# Estimates from a network trained on simulations for materials that may not exist (not first-principles results)

BaGe deposited on c-BN (110) by ML-r²SCAN => specific interfacial energy 3.07 J/m^2
MnCr₉Ni₃N₄ [Cm], (112) surface by ML-GGA-PBEsol => electron work function 4.53 eV
non-crystalline Si₂₅P₁₅Se₅₀S₁₀ (at.%) by ML-r²SCAN+rVV10 (remark: a learned potential made the glass) => Young's modulus 14.2 GPa
junction between Si₀.₉₀₆₂₅Ge₀.₀₆₂₅Sn₀.₀₃₁₂₅ and Si₁₋ₓGeₓ (x = 0.15625), strained to Si₀.₈₁₂₅Ge₀.₁₈₇₅ (110) by ML-HSE06 + spin-orbit coupling (remark: this method failed a lab check) => conduction-band edge of Si₀.₈₄₃₇₅Ge₀.₁₅₆₂₅ above that of Si₀.₉₀₆₂₅Ge₀.₀₆₂₅Sn₀.₀₃₁₂₅ 0.04 eV